ML estimates for possibly hypothetical materials (not first-principles results)

When orthorhombic Rb3Tl3V4Bi6Br20 (Pnna) is calculated with ML-HSE06+D3, the ΔEf is -1.03 eV/atom.
We ran ML-r²SCAN on non-crystalline Ge0.62Y0.34Ti0.04O1.052N0.518 (remark: a learned potential made the glass) and found that its per-atom formation energy is -2.12 eV/atom.
When a tungsten(110) contact to monolayer α-In2Se3 (tetrahedral indium down) is calculated with ML-r2SCAN+rVV10, the unrelaxed interfacial cleavage energy is 5.14 J/m2.
When non-crystalline As23Se31S46 is calculated with ML-r2SCAN+rVV10 (remark: a learned potential made the glass), the ρ is 3.33 g/cc.
When monoclinic In3Mo15Se19 (1 0 0) (P21/m) is calculated with ML-r²SCAN, the H adsorption energy (r2SCAN) is 0.04 eV.
We ran ML-r²SCAN on FeZn13 on Si(001), with segregated W and found that its interfacial energy per unit area (γ_int) is 1.11 J/m2.
We ran ML-r²SCAN on the (12-32) surface of ScBr3 (R-3c) and found that its ionization potential is 7.42 eV.
We ran ML-r²SCAN on monoclinic La2HgO4 (C2/m) (remark: without LO-TO splitting) and found that its highest optical phonon frequency at Γ is 654 cm⁻¹.
When hexagonal Hf3Au2Si3 (11-20) (P63/mcm) is calculated with ML-r²SCAN, the vacuum work function is 4.46 eV.
When orthorhombic Mg2ZnSb2 (Ibam) is calculated with ML-HSE06, the estimated bandgap is 0.23 eV.
We ran ML-r2SCAN+rVV10 on tetragonal NaCd2GaSe4 (I-4) and found that its G is 11.7 GPa.
When tetragonal SrLa2Te4 (I-42d) is calculated with ML-r²SCAN, the static k value is 21.0.
When amorphous Hf84Ti16 oxynitride with 26% N is calculated with ML-r2SCAN+rVV10 (remark: a learned potential made the glass), the energy of formation ΔEf is -3.13 eV/atom.
We ran ML-r2SCAN with HSE06 band edges on a pentatantalum trisilicide/gallium nitride (0001) Schottky junction (remark: this method failed a lab check) and found that its n-type SBH is 0.99 eV.
We ran ML-r2SCAN with hybrid band edges on a film of a-Hf0.5Zr0.5O1.71N0.19 on 4H-SiC (remark: a learned potential made the glass; this method failed a lab check) and found that its conduction band step from 4H-SiC to Hf0.5Zr0.5O1.71N0.19 is 0.29 eV.
We ran ML-r2SCAN on a learned potential's paths on vacancy-mediated Se self-diffusion in cubic YSc3Se6 (Ia-3) (ion charge: -2, path: the easiest) and found that its activation energy for migration is 1.26 eV.